Rough figures, taken from calculations and perturbed at random

formula  space group  system  theory  remark  result
α-Al2O3  -  nearest-neighbour pair of the H_i defect and the Mg_Al substitutional defect  approximate HSE06  -  complex binding energy for total charge -2 0.03 eV
diamond  -  Ca_i with charge +2, unpaired electrons: 2  approximate r2SCAN  In r2SCAN a form with the displaced host atom further from the guest, or the host further rearranged, lies up to 0.6 eV below the lowest compact form; If the spin changes on the way, to 0 unpaired electrons, the barrier in r2SCAN could be as low as 2.29 eV, or lower if opposite spins part; If the spin changes on the way, to 0 unpaired electrons, the barrier in HSE06 could be as low as 2.50 eV, or lower if opposite spins part  migration enthalpy (in all three dimensions) 2.15 eV
zircon, ZrSiO4  -  1NN complex of a vacancy on the Zr sublattice with F on the O sublattice  approximate HSE06  -  -1/-3 thermodynamic level (from VBM) 2.29 eV
wurtzite GaN  -  Mg_Ga-Mn_Ga complex  approximate HSE06  -  defect-pair binding energy for Mg_Ga(-1) + Mn_Ga(+2) → Mg_Ga–Mn_Ga(+1) 1.44 eV
SiC  P63mc  In interstitial carrying total charge +1, 4H  approximate HSE06  -  diffusion barrier (within the (0 0 1) plane) 2.81 eV
alpha-quartz GeO2  P3121  nearest-neighbour configuration of a single Si atom replacing Ge and a single N atom replacing O  approximate HSE06  -  transition level above valence band (0/-1) 3.57 eV
monoclinic HfO2  P21/c  substitutional Sn on the Hf sublattice beside In on the Hf site  approximate HSE06  -  binding energy, neutral complex from neutral partners 0.14 eV
zinc-blende GaAs  -  gallium at an arsenic site  approximate HSE06  -  ε(0/-1) above the valence band maximum 0.58 eV
zinc-blende InP  -  single O atom replacing P paired with one S atom in place of a host P atom at nearest-neighbour distance  approximate HSE06  the host may rearrange around O_P–S_P(0)  binding energy for O_P(0) + S_P(+1) + e⁻ → O_P–S_P(0) 0.61 eV
rock-salt MgO  -  Na on Mg's site next to Na on Mg's site  approximate HSE06  -  binding energy of the neutral pair 0.35 eV
silicon  -  Se_Si substitution beside platinum replacing a silicon atom  approximate HSE06  -  stabilization energy of the pair in Pt_Si(0) + Se_Si(+2) → Pt_Si–Se_Si(+2) 1.33 eV
cubic BAs  -  H interstitial and As at a site normally held by B side by side  approximate HSE06  -  energy lowering upon pairing, As_B(0) + H_i(-1) → As_B–H_i(-1) 1.08 eV
bixbyite In2O3  -  Ti_In substitution next to substitutional zinc on the indium sublattice  approximate HSE06  the host may rearrange around Ti_In–Zn_In(+2)  ε(+2/+1) measured down from the conduction band edge 2.7 eV
monoclinic ZrO2  P21/c  nearest-neighbour configuration of a single O vacancy and Sc substituting for Zr  approximate HSE06  -  pair binding energy at total charge 0 0.45 eV
zinc-blende GaP  F-43m  gallium vacancy  approximate HSE06  v_Ga can rearrange into a lower defect  transition level above valence band (-1/-2) 0.77 eV
A-type La2O3  -  Ge_La-Zr_La pair  approximate HSE06  -  pair binding energy for a Fermi level at mid-gap 0.17 eV